Machine-learning estimates, not calculations

1. Pt (100)/NaF (100) junction: ML-predicted r²SCAN+rVV10 (remark: this method failed a lab check: work of separation) work of separation (WoS) 0.43 J m-2
2. Cmmm Ta5B6(010) on F-43m AlP(110): ML-predicted r²SCAN+rVV10 (remark: this method failed a lab check: work of separation) work of separation (WoS) 2.55 J m-2